amorphous Ta63Ge37 oxide by ML-r²SCAN (remark: a learned potential made the glass) → predicted band gap (tail states included) 3.78 eV
amorphous Al23.9La14.7Si1.2O60.2 by ML-HSE06 (remark: a learned potential made the glass) → predicted band gap (tail states included) 5.25 eV
amorphous Si65Sc18Y17 oxide by ML-HSE06 (remark: a learned potential made the glass) → predicted band gap (tail states included) 5.77 eV
amorphous gallium-germanium-silicon-selenium (6 at.% Ga, 45 at.% Ge, 6 at.% Si and 43 at.% Se) by ML-HSE06 (remark: a learned potential made the glass) → predicted energy gap excluding band tails 1.75 eV
amorphous Ge32Ga26Te42 by ML-HSE06 (remark: a learned potential made the glass) → predicted energy gap excluding band tails 1.55 eV
amorphous Ge31As13Te42Se14 by ML-r2SCAN+D3 (remark: a learned potential made the glass) → predicted energy gap excluding band tails 1.06 eV
amorphous Si23.6Ta7.3Ti5.4O38.9N24.9 by ML-HSE06 (remark: a learned potential made the glass) → predicted band gap (tail states included) 3.06 eV
amorphous Sb27As19Te54 by ML-r2SCAN+D3 (remark: a learned potential made the glass) → predicted energy gap excluding band tails 0.96 eV
amorphous Si27.5Y8.2O58.5N5.8 by ML-r²SCAN (remark: a learned potential made the glass) → predicted band gap (tail states included) 4.08 eV
amorphous Al76Si19Ti5 oxide by ML-HSE06 (remark: a learned potential made the glass) → predicted band gap (tail states included) 4.62 eV
amorphous Sr23.3Y17.6Si3.1O55.9 by ML-r²SCAN (remark: a learned potential made the glass) → predicted band gap (tail states included) 3.45 eV
amorphous antimony-selenium (19 at.% Sb and 81 at.% Se) by ML-r2SCAN+D3 (remark: a learned potential made the glass) → predicted energy gap excluding band tails 1.09 eV
amorphous gallium-silicon-tellurium-selenium (10 at.% Ga, 10 at.% Si, 13 at.% Te and 67 at.% Se) by ML-r2SCAN+D3 (remark: a learned potential made the glass) → predicted energy gap excluding band tails 1.35 eV
amorphous Si24.7Al11.6O57.3N6.4 by ML-HSE06 (remark: a learned potential made the glass) → predicted band gap (tail states included) 5.11 eV
amorphous gallium-sulfur (11 at.% Ga and 89 at.% S) by ML-HSE06 (remark: a learned potential made the glass) → predicted energy gap excluding band tails 2.59 eV
amorphous Al16Ta15Y3.8O61.3N3.9 by ML-HSE06 (remark: a learned potential made the glass) → predicted band gap (tail states included) 4.45 eV
amorphous As22Ga6Ge3Se69 by ML-r2SCAN+D3 (remark: a learned potential made the glass) → predicted energy gap excluding band tails 1.58 eV
SiLaYON glass (20.9 at.% Si, 11 at.% La, 4.8 at.% Y, 59.6 at.% O and 3.8 at.% N) by ML-r²SCAN (remark: a learned potential made the glass) → predicted band gap (tail states included) 4.04 eV
amorphous germanium-arsenic-sulfur (37 at.% Ge, 36 at.% As and 27 at.% S) by ML-HSE06 (remark: a learned potential made the glass) → predicted energy gap excluding band tails 1.71 eV
amorphous Si23.6Y6.4Ta3.7O66.2 by ML-r²SCAN (remark: a learned potential made the glass) → predicted band gap (tail states included) 4.26 eV
amorphous Ta17.2Ti8.4La4.4Si1.2O68.8 by ML-HSE06 (remark: a learned potential made the glass) → predicted band gap (tail states included) 4.43 eV
amorphous germanium-silicon-arsenic-tellurium-selenium (17 at.% Ge, 9 at.% Si, 11 at.% As, 41 at.% Te and 22 at.% Se) by ML-HSE06 (remark: a learned potential made the glass) → predicted energy gap excluding band tails 1.61 eV
amorphous germanium-silicon-arsenic-selenium (19 at.% Ge, 7 at.% Si, 38 at.% As and 36 at.% Se) by ML-r2SCAN+D3 (remark: a learned potential made the glass) → predicted energy gap excluding band tails 1.48 eV
amorphous Ge21As23Se54Te2 by ML-HSE06 (remark: a learned potential made the glass) → predicted energy gap excluding band tails 2.13 eV
amorphous magnesium-arsenic-tellurium-selenium (6 at.% Mg, 30 at.% As, 15 at.% Te and 49 at.% Se) by ML-HSE06 (remark: a learned potential made the glass) → predicted energy gap excluding band tails 1.94 eV
amorphous Si26.3Ta9.7O38.4N25.6 by ML-r²SCAN (remark: a learned potential made the glass) → predicted band gap (tail states included) 2.33 eV
amorphous La13.3Si11.7Al7.4Mg6.6O61 by ML-r²SCAN (remark: a learned potential made the glass) → predicted band gap (tail states included) 4.35 eV
amorphous germanium-silicon-sulfur (22 at.% Ge, 4 at.% Si and 74 at.% S) by ML-HSE06 (remark: a learned potential made the glass) → predicted energy gap excluding band tails 3.21 eV
amorphous Si75Sr25 oxynitride with 17% N by ML-HSE06 (remark: a learned potential made the glass) → predicted band gap (tail states included) 4.53 eV
amorphous gallium-arsenic-selenium (12 at.% Ga, 10 at.% As and 78 at.% Se) by ML-HSE06 (remark: a learned potential made the glass) → predicted energy gap excluding band tails 1.92 eV
amorphous Si25.4Sr11.9O62.7 by ML-r²SCAN (remark: a learned potential made the glass) → predicted band gap (tail states included) 4.30 eV
amorphous Sb20Ge12Te68 by ML-r2SCAN+D3 (remark: a learned potential made the glass) → predicted energy gap excluding band tails 0.91 eV